Machine-learning estimates, not calculations

Within ML-predicted HSE06, the N interstitial complexed with the Mn interstitial in 4H-SiC (space group P6_3mc, No. 186) is found to have an E_bind (Mn_i^{0} + N_i^{0} -> (Mn_i-N_i)^{0}, positive = bound) of 2.38 eV. Within surrogate HSE06, Be on Al's site next to C on Al's site in α-Al2O3 (space group R-3c) is found to have an E_bind (Fermi level at the valence band maximum, positive = bound) of -0.04 eV. N on O's site next to a vacancy of O in HfO2 (space group Pca21) was studied in estimated HSE06, where its E_bind (Fermi level at the host's own trapped hole's level, positive = bound) equals -1.16 eV.